Panel (b): YRhO3, room-temperature ML-estimated formation energy -2.5 eV per atom. Panel (b): Rh3Si, room-temperature ML-estimated formation energy -0.56 eV per atom. Panel (b): LiH2, room-temperature ML-estimated formation energy -0.29 eV per atom. Panel (b): SrZn2F6, room-temperature ML-estimated formation energy -3.2 eV per atom. Panel (b): CaAg2Cl4, room-temperature ML-estimated formation energy -1.5 eV per atom. Panel (b): Li6La3N5, room-temperature ML-estimated formation energy -0.9 eV per atom. Panel (b): Mn3N, room-temperature ML-estimated formation energy -0.57 eV per atom. Panel (b): ScC2, room-temperature ML-estimated formation energy -0.29 eV per atom. Panel (b): CeFe9Ni6O21, room-temperature ML-estimated formation energy -1.7 eV per atom.